crystal, space group, system, theory, remark, result
"film of P6_3mc BeO(10-10) on P6_3/mmc WS2(0001), lattice match 2", -, -, ML-r2SCAN+rVV10, this method failed a lab check, work of separation 0.36 J/m²
BaB4C2N2, Cmce, B vacancy, ML-HSE06, further charges may be stable, transition level above valence band (0/-1) 1.12 eV